## Cl₅NbSb₄Se₆Te₄ in P6₃/mmc
ML-r2SCAN+rVV10 shifted to the HSE06 gap results
absorption threshold for vertical transitions at α = 1 μm⁻¹: 1.7 eV

## MnAsO₄·H₂O in C2/c
ML-r2SCAN+U shifted to the HSE06 gap results
absorption threshold for vertical transitions at α = 1 μm⁻¹: 3.9 eV

## strontium iron antimonide Sr₃Fe₂Sb₄ in C2/c
ML-r2SCAN+rVV10 shifted to the HSE06 gap results
absorption threshold for vertical transitions at α = 1 μm⁻¹: 1.1 eV

## Cl₉PbSe₃TeTl₅ in P-1
ML-r2SCAN+rVV10 shifted to the HSE06 gap results
absorption threshold for vertical transitions at α = 1 μm⁻¹: 2.4 eV

## calcium tin oxide CaSn₂O₃ in C2/c
ML-r2SCAN+rVV10 shifted to the HSE06 gap results
absorption threshold for vertical transitions at α = 1 μm⁻¹: 2.2 eV

## plutonium magnesium hydride PuMg₂H₇ in P4₁2₁2
ML-r2SCAN shifted to the HSE06 gap results
absorption threshold for vertical transitions at α = 1 μm⁻¹: 2.3 eV

## AgBiSeTe in P6₃mc
ML-r2SCAN shifted to the HSE06 gap with spin–orbit coupling results
absorption threshold for vertical transitions at α = 1 μm⁻¹: 0.8 eV

## SnC₅ONH₄SeCl in P-1
ML-r2SCAN+rVV10 shifted to the HSE06 gap results
absorption threshold for vertical transitions at α = 1 μm⁻¹: 3.1 eV